Properties predicted by machine learning for known or invented materials

According to ML-r²SCAN, La8Y7IrO24(02-3) (P-1) has a γ_surf of 1.16 J m-2.
At the ML-r²SCAN level, Ba4InN(110) (Cmcm) shows a γ_surf of 0.35 J m-2.
At the ML-r²SCAN level, the (11-20) surface of Sc2Mg6Zr (P6/mmm) shows a γ_surf of 1.02 J m-2.
According to ML-r2SCAN+rVV10, LaAsSe3(201) (P2_12_12_1) has a γ_surf of 0.51 J m-2.
According to ML-r²SCAN, Pb2RuO4(100) (P4_2/mbc) has a γ_surf of 0.35 J m-2.
According to ML-r²SCAN, Zr7Ta8SnC16(132) (P-1) has a γ_surf of 1.53 J m-2.
According to ML-r²SCAN, KBa3O2(010) (Pmmn) has a γ_surf of 0.17 J m-2.
At the ML-r2SCAN+rVV10 level, the (310) surface of Ga4BiAs3 (P-43m) shows a γ_surf of 0.82 J m-2.
According to ML-r2SCAN+rVV10, the (20-1) surface of La5GeTe5 (C2/m) has a γ_surf of 0.58 J m-2.
According to ML-r²SCAN, GaRu2B2(210) (Pm-3m) has a γ_surf of 1.51 J m-2.
At the ML-r²SCAN level, SiVGaC(01-11) (P-3m1) shows a γ_surf of 1.29 J m-2.
According to ML-r²SCAN, Cu2MnSiTe4(102) (I-42m) has a γ_surf of 0.40 J m-2.
At the ML-r2SCAN+rVV10 level, the (100) surface of Ba3Zr2S7 (C2/m) shows a γ_surf of 0.55 J m-2.
At the ML-r2SCAN+rVV10 level, the (11-1) surface of Si3ZrO8 (P2) shows a γ_surf of 1.36 J m-2.
At the ML-r2SCAN+U level, a (110)-oriented surface of NiFe2O4 (NFO) (Fd-3m) shows a γ_surf of 1.59 J m-2.
According to ML-r²SCAN, Sr3In3Ga2(010) (Cmcm) has a γ_surf of 0.48 J m-2.
At the ML-r²SCAN level, MgZrNi(130) (Cmcm) shows a γ_surf of 1.41 J m-2.
At the ML-r²SCAN level, NaSrBP2O8(010) (Cc) shows a γ_surf of 0.72 J m-2.
At the ML-r²SCAN level, the (101) surface of Ni3Si2 (Pnma) shows a γ_surf of 1.89 J m-2.
At the ML-r²SCAN level, Al4Ta5O(101) (Immm) shows a γ_surf of 1.97 J m-2.
At the ML-r²SCAN level, Ti2PtN(130) (Cmcm) shows a γ_surf of 1.84 J m-2.
According to ML-r²SCAN, Ta2ZrW5Os(31-2) (C2/m) has a γ_surf of 3.12 J m-2.
According to ML-r²SCAN, LiSrMg2(131) (Cmcm) has a γ_surf of 0.58 J m-2.
According to ML-r2SCAN+rVV10, NaAsBr4(100) (C2/c) has a γ_surf of 0.14 J m-2.